Estimates, from a fitted model

For each compound: ML-estimated volume per atom [Å³]; ML-estimated thermal conductivity κ [W/(cm K)]; ML-estimated Young's modulus [gigapascals]; ML-estimated shear modulus [GPa]
F4HoRb, 16.9 0.022 58 23
F14Li5Y3, 11.3 0.035 97 38
P3Pb2S18Si5 (space group Pnma, No. 62), 23 0.011 34.6 14
CLa2O7Si, 12.8 0.023 122 47
GdH4Se2NO8, 11.9 0.013 45.3 17
Co3PClO4 (space group P213), 12.9 0.031 97 38
PtSr2, 35 0.25 30.2 11
CeSn1.8Pb0.2Ir2, 21 0.021 138 51
Cu3NdP, 15.5 0.22 137 52
NaCoH4C2ClO6, 11.3 0.016 41.5 16
KO8Ti4, 12.3 0.028 163 60
H2NV, 7.2 0.17 178 73
ClCs2NO3, 24 0.0072 16.4 6.3
Ag4I2O4S, 19.8 0.0044 25.7 10
Ga0.8Fe0.2Br3, 32 0.011 16.0 6.2
FGaGd, 18.3 0.058 104 42
CoEuSi (space group P63/mmc, No. 194), 19.5 0.070 93 38
Ag2Dy4Cu4Te9, 27 0.008 55 22
Hg2La2O2SeTe, 23 0.012 63 24
Cl3EuTl, 30 0.0076 28.8 11
BaCaTi2O6, 12.1 0.033 216 90
SmVSe2O (space group C2/m), 18.3 0.017 112 44
AlC3Mo2N2, 9.8 0.25 296 120
calcium magnesium diphosphate (space group P21/c, No. 14), 11.7 0.025 125 50